A fitted model's guesses for real and hypothetical materials (not simulated directly).

an ML model of a dielectric-dependent hybrid with spin–orbit coupling gives the β-Al$_{1.25}$In$_{0.5}$Ga$_{0.25}$O$_3$/β-Ga$_{0.5}$Al$_{1.5}$O$_3$ heterojunction, (010) orientation, at the in-plane lattice constant of β-Al$_{0.5}$Ga$_{1.5}$O$_3$ (remark: this method failed a lab check) a conduction band step from β-Al$_{1.25}$In$_{0.5}$Ga$_{0.25}$O$_3$ to β-Al$_{1.5}$Ga$_{0.5}$O$_3$ of 1.18 eV.
ML-r2SCAN with hybrid band edges gives In$_2$O$_3$ on an InGaAs$_2$ substrate (remark: a learned potential made the glass; this method failed a lab check) a conduction band offset (In$_2$O$_3$ minus InGaAs$_2$) of -0.59 eV.
ML-HSE06 with spin–orbit coupling gives the Al$_{0.875}$Ga$_{0.125}$P$_{0.8125}$Sb$_{0.1875}$/In$_{0.25}$Al$_{0.625}$Ga$_{0.125}$P heterojunction, (001) orientation, at the in-plane lattice constant of GaP (remark: this method failed a lab check) a valence band step from In$_{0.25}$Al$_{0.625}$Ga$_{0.125}$P to Al$_{0.875}$Ga$_{0.125}$P$_{0.8125}$Sb$_{0.1875}$ of 0.49 eV.
ML-r2SCAN+rVV10 gives amorphous strontium-germanium-sulfur (11 at.% Sr, 39 at.% Ge and 50 at.% S) (remark: a learned potential made the glass) a modulus of elasticity in tension of 33.7 GPa.
ML-r2SCAN+rVV10 gives the Pt$_3$Sn(111)/ML MoSi$_2$N$_4$ junction a W$_{ad}$ (unrelaxed) of 0.47 J m⁻².
ML-r2SCAN+rVV10 gives the (210) surface plane of Li$_3$GaAs$_2$ (Ibam, no. 72) a surface energy of 0.61 J m⁻².
ML-r2SCAN with HSE06 band edges predicts that N on O's site in La4Ta2Nb2GeO14 (C2/c) (in the growth that favours it most) (remark: further charges may be stable) has a defect formation energy E^f for a mid-gap Fermi level of 0.49 eV.
ML-hybrid DFT (HSE06) gives the (10$\bar{1}$2) surface plane of SmF$_3$ (samarium fluoride) (P6$_3$/mmc, no. 194) (from the bulk band edges) (remark: 4f levels left out) a valence band maximum below the vacuum level of 10.59 eV.
ML-r2SCAN+rVV10 gives monolayer WSSe (Se side down) on Rh(111) a W$_{ad}$ (unrelaxed) of 1.23 J m⁻².
ML-HSE06 with spin–orbit coupling gives Si0.03125Ge0.96875/Si0.71875Ge0.1875Sn0.09375 on Si0.875Sn0.125(110) (remark: this method failed a lab check) a valence band step from Si$_{0.71875}$Ge$_{0.1875}$Sn$_{0.09375}$ to Si$_{0.03125}$Ge$_{0.96875}$ of 0.46 eV.
ML-hybrid DFT (HSE06) gives N on Se's site in Cd2ZnSe3 (Imm2) (remark: further charges may be stable) an acceptor ionization energy (0/-) of 0.10 eV.
ML-DFT (r2SCAN) predicts that Co2BeSi2 (P-3m1) has an electron-phonon resistivity at 300 K of 8.2 μΩ cm.
ML-DFT (r2SCAN) gives GaScS$_3$ (Pnma, no. 62) an electronic dielectric constant of 5.61.
ML-DFT (r2SCAN) gives Sr$_3$Ag$_3$Sn$_6$Ir$_4$Pd$_3$Ru$_2$ (P4mm, no. 99) a formation energy per atom of -0.38 eV/atom.
ML-r2SCAN+rVV10 predicts that Fm-3m Co2MnSi(110) on Fm-3m NaH(100) (remark: this method failed a lab check) has a work of separation of 0.77 J m⁻².
ML-DFT (r2SCAN) gives amorphous Co47Fe29B24 (remark: a learned potential made the glass) a ΔE$_f$ of 0.00 eV/atom.
ML-r2SCAN+rVV10 predicts that HfGeO$_4$(001) (scheelite structure) covered by Ba(110) (remark: this method failed a lab check) has a work of separation of 1.57 J m⁻².
ML-r2SCAN+rVV10 with HSE06 band edges gives BeS(110) (F$\bar{4}$3m) covered by NiGe(001) (Pnma) (remark: this method failed a lab check) an n-type barrier height of 1.71 eV.
ML-r2SCAN with HSE06 band edges predicts that the point defect $\mathrm{Va_{Sn}}$ in ordered Ge$_{0.25}$Sn$_{0.75}$O$_2$ (P1, no. 1) (remark: further charges may be stable) has a trap level E$_t$ − E$_v$ (+/0) of 1.35 eV.
ML-RPBE predicts that the (110) surface plane of m-Ni$_4$B$_3$ has an adsorption energy of HCOO calculated with the RPBE functional of -1.18 eV.
ML-r2SCAN with HSE06 band edges predicts that Mg5Ga2 on β-Ga2O3(100) (remark: this method failed a lab check) has an n-type barrier height of 0.08 eV.
ML-r2SCAN+rVV10 predicts that amorphous Mo55La45 oxide (remark: a learned potential made the glass) has a ΔE$_f$ of -2.96 eV/atom.
ML-r2SCAN+rVV10 predicts that BaAuBi$_2$ (Cmcm, no. 63) has a predicted band-gap energy of 0.00 eV.
ML-r2SCAN+rVV10 predicts that monolayer Sb2Te3 on Bi(01-12) has a W$_{ad}$ (unrelaxed) of 0.36 J m⁻².